ML-r2SCAN+rVV10 gives the (001) surface of TaSbF10 (P-1) (from the bulk band edges) an ionization energy of 11.03 eV.

ML-r2SCAN+U gives a pair of In_Ge and Ge_In antisite defects in Ca2GeInO5 (Ima2) (charge: 0) a site-exchange energy for two neighboring atoms of 0.91 eV.

ML-r2SCAN+rVV10 with HSE06 band edges gives P4/mmm TiAl(101) on R-3c Ga2O3(01-12) (remark: this method failed a lab check) a Φ_Bn of 0.51 eV.

ML-r2SCAN with HSE06 band edges gives a boron atom occupying an oxygen lattice site (BO) in P4ON6 (Pnnm) (remark: further charges may be stable) a (0/+) CTL above the VBM of 1.00 eV.

ML-HSE06+SOC predicts that In0.3125Al0.1875Ga0.5Sb/Al0.9375Ga0.0625Sb on GaSb(001) (remark: this method failed a lab check) has a CBO (second layer − the first layer) of 0.33 eV.

ML-DFT-r2SCAN gives ZrRbAsSe (R3m) (at 300 K) a lattice thermal conductivity κ_l in the absence of isotopic disorder of 3.3 W/(m·K).

ML-r2SCAN+rVV10 predicts that Fr2PdI2Br4 (I4/mmm) has a conduction-band effective mass of 0.273 mₑ.

ML-DFT-r2SCAN gives amorphous cobalt-titanium-boron (83 at.% Co, 13 at.% Ti and 4 at.% B) (remark: a learned potential made the glass; the modulus is about 15% above a fully relaxed glass's) an elastic modulus of 153 GPa.

ML-DFT-r2SCAN gives the (124) surface of Sc4Ta9Fe6Ge6Ir38 (Amm2) a work function Φ of 4.77 eV.

ML-DFT-r2SCAN gives the (101) surface of uranium copper germanide UCuGe (Pnma) a r2SCAN-calculated carbon adsorption energy ΔE_C of 2.02 eV.

ML-DFT-r2SCAN gives the (11-20) surface of MgAu4Zn6 intermetallic (P-6m2) a surface formation energy of 0.88 J m⁻².

ML-r2SCAN+rVV10 gives amorphous arsenic-antimony (65 at.% As and 35 at.% Sb) (remark: a learned potential made the glass) an elastic modulus of 32.0 GPa.

ML-DFT-HSE06 predicts that a carbon atom occupying an oxygen lattice site (CO) in A-type Dy2O3 (remark: further charges may be stable; 4f levels left out) has a (-/0) CTL above the VBM of 2.86 eV.

ML-DFT-r2SCAN gives the (001) surface of Hf4Sc9Cu3Pt8 intermetallic (I-4) a work function Φ of 3.70 eV.

ML-DFT-r2SCAN gives amorphous cobalt-silicon-boron (53 at.% Co, 11 at.% Si and 36 at.% B) (remark: a learned potential made the glass) a mass per unit volume of 7.21 g/cm^3.

ML-G0W0 with spin-orbit coupling gives KBiO2 (Fdd2) a predicted E_gap of 3.24 eV.